Machine-learned estimates follow: all values approximate what the named method would give, and none is a calculation or measurement. Some random noise has been added.

For reference, the ML-r2SCAN dopant segregation energy for interstitial sulfur at the plane of contact between PdGe and Ge(111) (remark: an idealized interface) is -3.19 eV.
What does ML-r2SCAN give for the relaxed separation work of a film of Sb(0001) on TiSi₂(001) (C54 structure) with nitrogen impurities at 1.2e15 cm⁻² at the interface (remark: not checked against measurements)? 0.20 J/m².
ML-r2SCAN film-substrate work of separation (including relaxation, with the impurity remaining on the surface where it is more stable) for the Ca(111)/TiSi(210) (FeB type) boundary decorated with 4.1 silicon atoms per square nanometre (remark: not checked against measurements): about 1.4 J/m².
Within the ML-r2SCAN approximation, the segregation energy (final minus initial energy as the dopant leaves the semiconductor interior for the best interface site) for an extra cobalt atom between lattice sites at the ZrH/Si(110) interface (remark: an idealized interface) takes the value -2.2 eV.
Next is substitutional carbon on the S site as a nearest neighbour of one niobium atom adsorbed on the sheet in 1L-WS₂, where ML-HSE06 puts the binding energy (energy released when two neutral defects form a neutral pair) at about 3.0 eV.
The predicted relaxed work of adhesion for a film of Ir(111) on Ru-terminated RuSi(111) (caesium chloride type) with chlorine at 0.57 monolayer coverage at the interface (remark: this method has passed no lab check, and failed one on pairs that react), using ML-r²SCAN+rVV10, is 0.8 J/m².
With the ML-HSE06 functional, the association energy (neutral defects, energy released on pairing) for the complex formed by Te on the O site and Ag in an interstitial position in theta-Al2O3 works out to -0.10 eV.
The pairing energy for neutral pair from neutral constituents (positive if bound) that ML-HSE06 assigns to the C-Pt pair (C_i–Pt_In) in CuAu-I ordered GaInAs2 (#115, an ordered alloy) is 1.1 eV.
